These notes report only estimates from a machine-learned model of what the named methods would give, not calculations or measurements. Some random noise has been added.

For the interstitial trapping energy of interstitial Mo bound to a vacancy with four Sn on neighbouring lattice sites in diamond cubic Si (Fd-3m) (remark: all defects neutral), surrogate HSE06 hybrid DFT yields about 1.67 eV.
With exchange and correlation described by surrogate HSE06 hybrid DFT, the binding energy (positive if they attract) (between neutral defects) for N on Si's site next to interstitial Cu in diamond cubic Si (Fd-3m) is 1.1 eV.
The surrogate HSE06 hybrid DFT functional places the binding energy (neutral pair from neutral constituents, > 0 is attractive) for a defect pair of Ru substituting for Si and Ag substituting for Ge in zinc-blende SiGe (compositionally ordered alloy) at 0.5 eV.
Checked the surrogate HSE06 hybrid DFT sequential binding energy (energy with which the preformed neutral cluster holds one further neutral interstitial) for a dopant-vacancy complex of composition Sn4V in diamond-cubic Ge with a single Ti interstitial attached and got about 1.8 eV.
The binding energy (neutral pair from neutral constituents, isolated defects minus complex) that surrogate HSE06 hybrid DFT assigns to a defect pair of C in an interstitial position and Co in an interstitial position in diamond-cubic Ge (Fd-3m, no. 227) is 1.67 eV.
